GaTi2C (P63/mmc, no. 194) by ML-r²SCAN -> plasma frequency ω_p 3.89 eV
CaCu4P2 (R-3m) by ML-r²SCAN -> plasma frequency ω_p 3.09 eV
CoThY2 (Pnma, no. 62) by ML-r²SCAN -> plasma frequency ω_p 1.69 eV
Ca7La8Te16Pb (Ccce) by ML-r2SCAN+rVV10 -> plasma frequency ω_p 2.17 eV
Co6Li8Ba4F25 (P-4m2, no. 115) by ML-r²SCAN -> plasma frequency ω_p 0.54 eV
PdAgZnIn (F-43m) by ML-r²SCAN -> plasma frequency ω_p 8.47 eV
PdAl6Te2 (R-3m) by ML-r²SCAN -> plasma frequency ω_p 3.54 eV
Pt4NiY2Si3 (P-4m2, no. 115) by ML-r²SCAN -> plasma frequency ω_p 3.78 eV
Ir5Mg2B2P (P4/mbm, no. 127) by ML-r²SCAN -> plasma frequency ω_p 4.12 eV
Al2AgPtRh3Au (P21/m) by ML-r²SCAN -> plasma frequency ω_p 4.10 eV
Pd21Mn11 (C2/m, no. 12) by ML-r²SCAN -> plasma frequency ω_p 3.07 eV
Zn2AgPt (P4/mmm, no. 123) by ML-r²SCAN -> plasma frequency ω_p 7.83 eV
YAl2 (I41/amd) by ML-r²SCAN -> ħω_p (r²SCAN) 3.78 eV
Al7Mn5Sc (Imm2, no. 44) by ML-r²SCAN -> plasma frequency ω_p 1.87 eV
CoLaGe (P213, no. 198) by ML-r²SCAN -> plasma frequency ω_p 1.51 eV
Bi3Y2Te (P-3m1, no. 164) by ML-r2SCAN+rVV10 -> plasma frequency ω_p 4.30 eV